A fitted model's guesses (not calculations)

With ML-r²SCAN with HSE06 band edges, we obtain for a ScRh contact on diamond (111) (remark: this method failed a lab check) a Schottky barrier height for electrons of 4.11 eV.

With ML-PBEsol, we obtain for the (111) surface of Ta6AlCo (space group Pm-3) a surface energy γ of 2.66 J m-2.

With ML-r²SCAN+rVV10, we obtain for amorphous Hf82In11Ti7 oxynitride with 42% N (remark: a learned potential made the glass) a Young modulus of 157 GPa.

With ML-r²SCAN, we obtain for Cr₃GaC (space group No. 63) a ħω_p (r²SCAN) of 2.08 eV.

Calculations on the Tl impurity in Pt at T = 550 K with ML-r²SCAN yield a Gibbs free energy of grain boundary segregation of -0.46 eV.

Calculations on the C interstitial (Cᵢ) in FeSi₆₄ (space group No. 166) with an ML model of the study of a defect (r²SCAN, against HSE06's band edges) (remark: further charges may be stable) yield a defect formation energy at mid-gap under the most favorable growth conditions of 3.67 eV.

Calculations on HfIrSb (3 3 1) (space group No. 216) (from the bulk band edges) with ML-r²SCAN yield an ionization potential (IP) of 4.27 eV.

Calculations on a dilute Zn solute in Ir (space group Fm-3m) with ML-r²SCAN yield an enthalpy of solution from the pure element of -0.20 eV.